# A fitted model's guesses for possibly hypothetical materials (not first-principles results)

Formula & Method & Remark & Interfacial work of separation [J m⁻²] \\
\hline
rock-salt TbAs(100) with a monoclinic Pd$_{7}$Se$_{2}$(001) overlayer, fit 2 & ML-r²SCAN+rVV10 & this method failed a lab check & 2.06 \\
pyrite-type PtAs$_{2}$(100) with an orthorhombic VB(010) overlayer & ML-r²SCAN+rVV10 & this method failed a lab check & 3.52 \\